At the ML-r²SCAN level, the (001) surface of SnF4 (I41/amd) (from the bulk band edges) shows an ionisation energy of 11.25 eV.
At the ML-r2SCAN+rVV10 level, BaZnF4(010) deposited on cubic NbN(100), fit 2 (remark: this method failed a lab check) shows an interfacial work of separation of 0.76 J/m^2.
According to ML-r²SCAN, Bi3CO6 (P1) has an E_form of -1.28 eV atom⁻¹.
At the ML-r²SCAN level, Nb3RhC(10-14) surface (R-3, no. 148) shows an E_vac − E_F of 3.75 eV.
According to ML-r²SCAN, NaCo3Se3 (P63/m, no. 176) has a predicted bandgap of 0.23 eV.
At the ML-r²SCAN level, Li2CrO3 (Fddd, no. 70) shows a direction-averaged phonon thermal conductivity of the isotopically pure crystal at 300 K from the Boltzmann transport equation with r2SCAN of 7.4 W/m·K.
According to ML-r2SCAN with HSE06's shift, melt-quenched amorphous P45Te49S6 (at.%) (remark: a learned potential made the glass; this method failed a lab check) has a predicted E_g (Tauc) of 0.65 eV.
According to ML-r²SCAN, CsFe (Pm-3m, no. 221) has an electronic dielectric constant of 6.91.
According to an ML model of the study of a defect (r2SCAN, against HSE06's band edges), N on S's site in BeS (F-43m) (remark: further charges may be stable) has a defect formation energy for a midgap Fermi level, minimized over the allowed atomic chemical potentials of 1.13 eV.
According to ML-HSE, melt-quenched amorphous Ge0.84Ta0.16O1.11N0.65 (remark: a learned potential made the glass) has a predicted band gap E_g including band-tail states of 3.26 eV.
At the ML-r²SCAN level, SrNa2SiSeS3 (P1, no. 1) shows a static dielectric constant of 10.2.
At the ML-r2SCAN with HSE06 band edges level, a Si-site vacancy in Cu2Hg3SiS6 (P212121, no. 19) (remark: further charges may be stable) shows a (0/1-) CTL above the VBM of 0.91 eV.
At the ML model of a dielectric-dependent hybrid + spin-orbit coupling level, the YScO3/AgNbO3 heterojunction (substrate: KTaO3(001)) (remark: this method failed a lab check) shows an electron barrier from YScO3 into AgNbO3 of -3.49 eV.
At the ML-r2SCAN+rVV10 with HSE06 band edges level, BaMg2Sb2(0001) deposited on Na2Te(111) shows a hole barrier from BaMg2Sb2 into Na2Te of 1.45 eV.
According to ML-r²SCAN, Ca16OsSi7O32 (P2/m, no. 10) has an ion-clamped dielectric constant (r²SCAN) of 3.26.
According to ML-r2SCAN+rVV10, NaLi11P4 (Pm, no. 6) has a conduction-band effective mass of 0.43 m0.
At the ML-r2SCAN+rVV10 level, ScAs(100) deposited on Cr(100) (remark: this method failed a lab check) shows an interfacial work of separation of 2.18 J/m^2.
According to ML-r2SCAN with HSE06 band edges, Zr on Y's site in YTaO4 (P2/c) (in the growth that favours it most) (remark: further charges may be stable) has a formation energy for E_F in the middle of the band gap of -1.10 eV.
According to ML-HSE, Cs4Np3UIn4Br24 (C2, no. 5) has a predicted bandgap of 1.87 eV.
At the ML-r²SCAN level, crystalline NbTiN2 on amorphous Al2O3 with 2 O/nm² between them (remark: a learned potential made the glass; this method failed a lab check) shows an effective workfunction Φ_eff of 4.53 eV.
At the ML-HSE level, Tl3Ga2Cu3Pt3S13(011) surface (Cmcm, no. 63) (from the bulk band edges) shows an ionisation energy of 5.76 eV.
According to ML-HSE, HgSr2ZnO4 (Pc, no. 7) has a predicted bandgap of 2.53 eV.
At the ML-r2SCAN+rVV10 with HSE06 band edges level, P42/mnm IrO2(101) on Fm-3m BaO(100) (remark: this method failed a lab check) shows an n-SBH of 1.75 eV.
According to ML-r2SCAN+rVV10 with HSE06 band edges, Ni(001) on top of LaGaO3(100) has an n-SBH of 2.03 eV.
According to ML-r2SCAN+rVV10, V(110) on top of AlN(11−20) (remark: this method failed a lab check) has an interfacial work of separation of 2.96 J/m^2.
According to ML-HSE06 + spin-orbit coupling, the In0.1875Al0.125Ga0.6875As0.125P0.875/GaAs heterojunction (substrate: AlAs0.5P0.5(001)) (remark: this method failed a lab check) has a hole barrier from In0.1875Al0.125Ga0.6875As0.125P0.875 into GaAs of -0.54 eV.
At the ML-r²SCAN level, (C,Ge)O_x-inserted amorphous SiO2/HfO2 (inserted cations: 75% C, 25% Ge) (remark: a learned potential made the glass; this method failed a lab check; the HfO2 is largely crystalline) shows a V_th shift of -0.465 V.
According to ML-r²SCAN, In2Fe6AgSe6 (I4/mmm, no. 139) has a bulk elastic modulus of 45.2 GPa.
According to ML-HSE06 + spin-orbit coupling, In0.375Ga0.625As/AlP on InP(001) (remark: this method failed a lab check) has an electron barrier from In0.375Ga0.625As into AlP of 0.24 eV.
According to ML-r2SCAN+rVV10, GaP(110) deposited on Si2CN4(100) (remark: this method failed a lab check) has an interfacial work of separation of 0.92 J/m^2.
According to ML-r2SCAN+rVV10, melt-quenched amorphous (SiO2)0.917(In2O3)0.042(ZrO2)0.042 (remark: a learned potential made the glass) has an elastic modulus of 65 GPa.
At the ML-HSE level, Zn4SiO6 (I-42d, no. 122) shows a predicted bandgap of 3.78 eV.